Estimates, from a fitted model

Columns: ML-estimated Young modulus [GPa]; ML-estimated bulk modulus [GPa]
LiMgP0.5As0.5O4 = 141 92
K3Al20 = 69 55
HgH16Se3O7 = 19.3 17.9
Na2Se2O5 = 44.5 29.6
HfNbTaFeZrC5 = 389 266
Fe2.88Ti0.1Sn = 136 114
HfCo0.9Rh0.1Sb (No. 216) = 204 145
Zr0.15Ti0.85C0.33N0.58 = 441 255
K3Ti3Nb2N2 = 75 53
Ni0.31Ir0.69 = 412 301
Sc2.7Cr0.3S4 = 102 77
Fe0.55Co0.45 = 219 182
BaFe2Sb1.07P0.93 = 107 69
Ho3SbO7 = 221 164
Zn8Co5 = 146 133
Al6As = 95 75